MnMg2Hf2O7 [I4/mmm] by ML-r2SCAN => hole mass 3.2 m_e
triclinic Tl2H3C7N2ClO2 [#2] by ML-r2SCAN+rVV10 => hole mass 3.1 m_e
triclinic CaHf15O31 [#1] by ML-r2SCAN => hole mass 4 m_e
orthorhombic ordered Al0.5In0.5Ag2AsS4 [#57] by ML-r2SCAN+rVV10 => hole mass 1.2 m_e
monoclinic ordered Mg0.5Cd0.5Se [#12] by ML-r2SCAN+rVV10 => hole mass 0.7 m_e
monoclinic SiSr2OsO6(O2) [#10] by ML-r2SCAN => hole mass 3 m_e
orthorhombic CuScSe2 [#62] by ML-r2SCAN => hole mass 0.7 m_e
Ag2Al2Te3Se [C2] by ML-r2SCAN+rVV10 => hole mass 0.6 m_e
orthorhombic K2CeP2O6 [#20] by ML-r2SCAN => hole mass 7 m_e
hexagonal MnFeV2O7 [#189] by ML-r2SCAN+U => hole mass 6 m_e
Cs2W2O7 [P21/c] by ML-r2SCAN => hole mass 4 m_e
monoclinic La2NiHfO6 [#14] by ML-r2SCAN+U => hole mass 3 m_e
triclinic KRbCa3SnTe2S4 [#2] by ML-r2SCAN+rVV10 => hole mass 1.2 m_e
triclinic Sc3NCl6 [#2] by ML-r2SCAN => hole mass 5 m_e
K2MnP2S7 [P-1] by ML-r2SCAN+rVV10 => hole mass 5 m_e
(H3O)ClO4 [P21/c] by ML-r2SCAN+rVV10 => hole mass 13 m_e